Compound  Symmetry  System  Theory  Formation energy [eV]
EuKTe2  R-3m  neutral vacant potassium site (VK), K-rich growth conditions  ML-r2SCAN+rVV10  3.6
Ir3PtMg4O14  Pmna  neutral vacant oxygen site (VO), O-rich growth conditions  ML-r²SCAN  1.2
ordered ScTe0.2Se0.8  Immm  neutral vacant tellurium site (VTe), Te-rich growth conditions  ML-r²SCAN  2.7
nickel  P4132  neutral vacancy (VNi), Ni-rich growth conditions  ML-r²SCAN  1.5